| formula | space group | functional | estimated bandgap energy [eV] |
|---|---|---|---|
| AgY4Te8 | F-43m | ML-HSE06 hybrid DFT | 0.0 |
| Cd2Ga2Sb2TeSe | R-3m | ML-DD-r2SCANH with spin-orbit coupling | 0.6 |
| Cs2Mo2O5(HAsO4)2·H2O | P-1 | ML-HSE06 hybrid DFT | 4.8 |
| Ge2(CN2)N2 | Pba2 | ML-HSE06 hybrid DFT | 4.5 |
| PbIr2Se2 | I4/mmm | ML-HSE06 hybrid DFT | 0.0 |
| UTiTl2Br4Cl5 | C2/m | ML-HSE06 hybrid DFT | 2.4 |
| RbZnAsSe3 | Pm | ML-HSE06 hybrid DFT | 2.2 |
| YNi2Cr3 | P6/mmm | ML-HSE06 hybrid DFT | 0.0 |
| Sr3Cu2SiO9 | P-3m1 | ML-HSE06 hybrid DFT | 0.0 |
| ScGa3O6 | Ia-3 | ML-HSE06 hybrid DFT | 4.7 |
| LiGaSn6Te10 | P4/mmm | ML-HSE06 hybrid DFT | 0.0 |
| SrSn3Se4 | C2/c | ML-HSEsol | 0.7 |